Surrogate-model predictions

compound & functional & remark & result \\
\hline
Sc5Ge3(10-10)/ErAuSn(110) interface & estimated r²SCAN+rVV10 & this method failed a lab check: work of separation & work of separation (WoS) 2.51 J/m2 \\
LaGa2(10-12)/Ir3Ge7(100) interface & estimated r²SCAN+rVV10 & - & work of separation (WoS) 2.5 J/m2 \\
Cu3Ge(100)/CeO2(111) interface & estimated r²SCAN+rVV10 & this method failed a lab check: work of separation & work of separation (WoS) 0.94 J/m2 \\
LaMg(110)/Si3Ge(110) [diamond structure (100)] interface & estimated r²SCAN+rVV10 & this method failed a lab check: work of separation & work of separation (WoS) 2.71 J/m2 \\
CaTi2O4(010)/K2PtCl6(100) interface & estimated r²SCAN+rVV10 & this method failed a lab check: work of separation & work of separation (WoS) 1.16 J/m2 \\
LaScO3(010) with a Rh(001) overlayer & estimated r²SCAN+rVV10 & this method failed a lab check: a work of adhesion's change between two substrates & interfacial cleavage energy 1.69 J/m2 \\
Ti4O5(100)/Fe(100) interface & estimated r²SCAN+rVV10 & - & work of separation (WoS) 3.58 J/m2 \\
TmIn3(100)/MgTe2(100) interface & estimated r²SCAN+rVV10 & this method failed a lab check: work of separation & work of separation (WoS) 1.41 J/m2 \\
Sr2SnS4(010)/tetragonal BaTiO3(110) interface & estimated r²SCAN+rVV10 & - & work of separation (WoS) 1.12 J/m2 \\
I4/m Ta4N5(001) on R-3m B(01-12) & estimated r²SCAN+rVV10 & this method failed a lab check: work of separation & work of separation (WoS) 3 J/m2 \\
I-4 InPS4(100) on R-3m B6O(10-11) & estimated r²SCAN+rVV10 & - & work of separation (WoS) 2.08 J/m2 \\
Fd-3m TiW(110) [bcc (110)] on Pm-3m TlCl(110) & estimated r²SCAN+rVV10 & this method failed a lab check: work of separation & work of separation (WoS) 1.33 J/m2 \\
Gd3NbO7(010)/Na4OI2(001) interface & estimated r²SCAN+rVV10 & - & work of separation (WoS) 0.31 J/m2 \\
Fd-3m ScNi2(100) on Fm-3m SrTe(100) & estimated r²SCAN+rVV10 & this method failed a lab check: work of separation & work of separation (WoS) 1.43 J/m2 \\
NdHg(111)/ScGe(010) interface & estimated r²SCAN+rVV10 & - & work of separation (WoS) 1.55 J/m2 \\
Y-terminated YB2(11−21) with a V(110) overlayer & estimated r²SCAN+rVV10 & this method has passed no lab check, and failed one on pairs that react & interfacial cleavage energy 2.6 J/m2 \\